Approximate values from a learned model for materials that may not exist (not calculations)

Ga7P8Sm (100) [F-43m]; ML-r2SCAN (remark: 4f levels left out); predicted E_gap at the surface 1.00 eV
EuO6PdSb (10-10) [P-31c]; ML-r2SCAN; predicted E_gap at the surface 0.03 eV
Be2Cu4S19Sn2W3 (010) [P2]; ML-r2SCAN+rVV10; predicted E_gap at the surface 0.84 eV
Ba2ZnGe2O7 [P-421m], (100) surface; ML-r2SCAN; predicted E_gap at the surface 3.22 eV
BaLaAlTe4 [P21/m], (101) surface; ML-r2SCAN; predicted E_gap at the surface 1.04 eV
S3Th (001) [P21/m]; ML-r2SCAN+rVV10; predicted E_gap at the surface 2.12 eV
BF5Sr (001) [P21/c]; ML-r2SCAN+U; predicted E_gap at the surface 7.39 eV
Sr3Fe2Ge4O14 [C2], (110) surface; ML-r2SCAN+U; predicted E_gap at the surface 1.86 eV
Br5CoH5O3Ra5 (001) [P-1]; ML-r2SCAN+rVV10; predicted E_gap at the surface 2.62 eV
O4TcTi (10-1) [P2/c]; ML-r2SCAN+U; predicted E_gap at the surface 0.91 eV
CuCrO2 [P63/mmc], (10-10) surface; ML-r2SCAN; predicted E_gap at the surface 1.40 eV
Ca3CuO6Pt (11-1) [C2/c]; ML-r2SCAN; predicted E_gap at the surface 1.04 eV
Mg2Sb2Sr (105) [I4/mmm]; ML-r2SCAN+rVV10; predicted E_gap at the surface 0.71 eV
BaNiO3 (10-13) [P63/mmc]; ML-r2SCAN+U; predicted E_gap at the surface 1.00 eV
B2Mg3N4 (001) [P42/nnm]; ML-r2SCAN; predicted E_gap at the surface 1.70 eV
La4GdO7 [Cm], (11-1) surface; ML-r2SCAN; predicted E_gap at the surface 0.57 eV